Learned estimates of DFT results (not calculations)

ML-r²SCAN gives a neutral N vacancy in Hf3GeO2N4 (space group Ibca) (N-rich) a formation energy E_f of 3.06 eV.
ML-r²SCAN predicts that the neutral point defect V_O in orthorhombic Ti2CaCdO6 (space group Amm2, orthorhombic) (in the oxygen-rich limit) has a formation energy E_f of 4.53 eV.
ML-r²SCAN predicts that a neutral O vacancy in KSr7Lu4Bi4O24 (space group P-43m) (O-rich) has a formation energy E_f of 0.23 eV.
ML-r²SCAN predicts that the neutral point defect V_Al in monoclinic Al2InP3 (space group Cc, monoclinic) (in the aluminum-rich limit) has a formation energy E_f of 5.28 eV.